Machine-learning estimates, not calculations

[ML-DFT (r2SCAN)] ZnSe, interstitial Pd (Pdᵢ) diffusion, 2+ charge state: migration barrier = 0.65 eV
[estimated hybrid DFT (HSE06)] ZnTe, diffusion of Te-site F via Te vacancies, 1- charge state: migration barrier = 2.05 eV
[surrogate DFT (r2SCAN)] cubic ZnS (F4̄3m), interstitial Sn (Snᵢ) diffusion, zinc-blende, neutral charge state: migration barrier = 0.77 eV
[ML-DFT (r2SCAN)] trigonal La₂O₃ (P3̄m1), interstitial Mg (Mgᵢ) diffusion, hexagonal, neutral charge state: migration barrier = 0.9 eV
[surrogate hybrid DFT (HSE06)] rhombohedral LiTaO₃ (R3c), interstitial Ru (Ruᵢ) diffusion, rhombohedral, 1+ charge state: migration barrier = 1.93 eV
[estimated DFT (r2SCAN)] Ge (Fd-3m), Re migration by the interstitial mechanism, diamond-cubic, charge 0: migration barrier = 0.9 eV
[ML-estimated DFT (r2SCAN)] GaN, interstitial S (Sᵢ) diffusion, 2- charge state: migration barrier = 1.5 eV
[estimated hybrid DFT (HSE06)] GeO2 (P42/mnm), Mn migration by the interstitial mechanism, rutile, charge +4: migration barrier = 1.4 eV